Estimates, from a fitted model

# ML-estimated stiffness coefficient C12 [gigapascals]; ML-estimated modulus of compression [GPa]; ML-estimated thermal expansion coefficient α [10⁻⁶ K⁻¹]; ML-estimated highest phonon frequency [cm-1]
Tb0.4Ho0.6, 26, 40.2, 11, 130
CsMgTa2CuF15, 15, 24.3, 17, 788
Ru0.8Co0.2O2, 180, 246, 6.8, 741
AlTl3Sb10Se2S16, 17, 24.9, 18, 377
FeHgO2, 74, 97, 11, 656
Mg0.99Mn0.01O2H2, 43, 40.8, 14, 4014
RbCr2Cl7, 13, 18.1, 25, 375
NbEuTe4, 22, 36.1, 15, 228
Zr0.9Ti0.1C0.94 [Fm-3m, #225], 100, 219, 7.2, 577
Rb2TeH2F4, 14, 16.2, 33, 1745
Sc2CrCd2SiC3, 90, 125, 10, 726
Bi25HoO39 [I23, #197], 26, 62, 14, 635
Ag0.94Bi0.06CoO2.058, 110, 169, 7.5, 660
HgSe0.97S0.03, 48, 54, 6.1, 191
TiGa2Ge, 80, 105, 14, 287
SeF6, 3.4, 6.9, 35, 836